platinum molybdenum oxide Pt2MoO6 [I-42m]
functional: ML-r²SCAN
predicted E_gap: 0.00 eV

BaMoO3F2 [Cmcm]
functional: ML-r²SCAN+U
predicted E_gap: 3.71 eV

SnGe5Si [P4/mmm]
functional: ML-GGA-PBEsol
predicted E_gap: 0.00 eV

nickel copper boride Ni6Cu2B [P-62m]
functional: ML-r²SCAN
predicted E_gap: 0.00 eV